Estimated by a model fitted to DFT

polar orthorhombic HfO2, Ta on Hf's site next to interstitial Cu | ML-HSE06 (remark: shallow levels aren't counted) | ε(0/-1) above the valence band maximum: 4.9 eV